Estimates, from a fitted model

For each compound: ML-estimated electronic dielectric constant; ML-estimated bandgap [eV]
Mg0.8Ba0.2Se = 5.0 3.17
Na0.75Li0.25V2O5 = 4.8 1.07
AgF9MgNiSi = 2.0 5.33
lutetium(III) bromide = 3.4 5.25
HgSe3Ta = 12 0.65
Rb3TeH = 3.7 3.24
Cs3Ni2Cl7 = 2.8 3.13
Y0.34VBi0.66O4 = 5.1 2.59
Sc2.085Se0.18S2.82 (space group Fd-3m) = 6.7 2.05
Se0.95Te0.05 = 10 1.71
Cl5Cs2I3PTl = 3.6 2.44
Cd2In4MgSe9 = 6.4 1.77
LiO2SV (space group P21/c, monoclinic) = 4.7 1.72
CsO4PSr = 2.8 7.21
NdO2 = 4.2 4.39
Ca7Cd17Sb16 = 14 0.51
CrS3Zr = 11 0.78
O4Sc2Zn = 3.8 5.06
Ba3S7Ti2 = 7.6 0.75
ClPZr = 7.2 1.40
As8Te9Zn3 = 22 0.85
PbS3Ti = 10 0.91
Cs3F9H3Nd = 2.1 9.13
RbTbO2 (space group R-3m) = 3.4 5.06